formula	symmetry	system	theory	remark	result
(100) SrNiGa<sub>3</sub> surface	I4mm	-	ML-r2SCAN	-	E<sub>vac</sub> − E<sub>F</sub> 3.67 eV
Ti9Ga2Ge	P4/mmm	-	ML-r2SCAN	-	plasma frequency 2.67 eV
MgGe<sub>2</sub>O<sub>5</sub>	Cmcm	-	ML-r²SCAN+rVV10	-	estimated E<sub>g</sub> 3.36 eV
La<sub>0.59</sub>Al<sub>0.23</sub>B<sub>0.18</sub>O<sub>0.73</sub>N<sub>0.51</sub> glass	-	-	ML-r²SCAN+rVV10	a learned potential made the glass	Young modulus 80 GPa
CaCd2ZnS4	Pc	(010) surface	ML-r²SCAN+rVV10	-	ionization potential (IP) 6.04 eV
wurtzite-derived Zn<sub>2</sub>PN<sub>3</sub>(100) with an A15 W(111) overlayer	-	-	ML-r²SCAN+rVV10 with HSE06 band edges	this method failed a lab check	barrier height Φ<sub>Bn</sub> 1.84 eV
ZnSe(001)–Nb<sub>2</sub>AlC interface	-	-	ML-r²SCAN with HSE06 band edges	this method failed a lab check	barrier height Φ<sub>Bn</sub> 0.93 eV
In<sub>0.375</sub>Ga<sub>0.625</sub>As<sub>0.8125</sub>Sb<sub>0.1875</sub>/In<sub>0.3125</sub>Al<sub>0.6875</sub>As<sub>0.75</sub>Sb<sub>0.25</sub> heterojunction, coherently strained to (001)-oriented In<sub>0.375</sub>Al<sub>0.625</sub>As	-	-	ML-HSE06+SOC	this method failed a lab check	conduction band lineup (second layer measured from the first layer) 0.75 eV
Co<sub>3</sub>As<sub>2</sub>O<sub>6</sub>	P-1	-	ML-r2SCAN	-	estimated E<sub>g</sub> 1.17 eV
HfZr<sub>3</sub>Mo<sub>8</sub>	Cm	-	ML-r2SCAN	-	K<sub>0</sub> 195 GPa
Mn9Ga	I41/a	(112) surface	ML-r2SCAN	-	E<sub>vac</sub> − E<sub>F</sub> 3.95 eV
β-(Al<sub>x</sub>Ga<sub>1−x</sub>)<sub>2</sub>O<sub>3</sub> (x = 0.75)/β-(Al<sub>x</sub>Ga<sub>1−x</sub>)<sub>2</sub>O<sub>3</sub> (x = 0.625) heterojunction, coherently strained to (001)-oriented β-Al<sub>0.75</sub>In<sub>0.5</sub>Ga<sub>0.75</sub>O<sub>3</sub>	-	-	an ML model of a dielectric-dependent hybrid+SOC	this method failed a lab check	conduction band lineup (second layer measured from the first layer) -0.16 eV